Machine-learning estimates (not first-principles results).

When trigonal Nb<sub>2</sub>NiSe<sub>6</sub> (P-3m1) is calculated with ML-r2SCAN+rVV10, the estimated energy gap is 0.00 eV.
When monoclinic CuZn<sub>2</sub> (C2/m) is calculated with ML-r2SCAN meta-GGA, the estimated energy gap is 0.00 eV.
When triclinic Rb<sub>2</sub>MgAlGe<sub>2</sub> (P-1) is calculated with ML-r2SCAN meta-GGA, the estimated energy gap is 0.07 eV.
When tetragonal Hf<sub>6</sub>Ga<sub>10</sub>Fe<sub>3</sub>Co<sub>4</sub>W<sub>3</sub> (P4/mmm) is calculated with ML-r2SCAN meta-GGA, the estimated energy gap is 0.00 eV.